Surrogate-model predictions

formula; functional; interfacial work of separation [J/m²]
fcc Pb(100) deposited on hexagonal TiSe(10-10); ML-predicted r²SCAN+rVV10; 0.67
delafossite CuCrO2(1-102) deposited on tetragonal PbTiO3(210); ML-predicted r²SCAN+rVV10; 1.36